# Values estimated by a neural network for materials that may not exist (not calculations)

gold (111) on tin monoxide (001) by ML-r2SCAN+rVV10 with HSE06 band edges → Φ_Bn -0.30 eV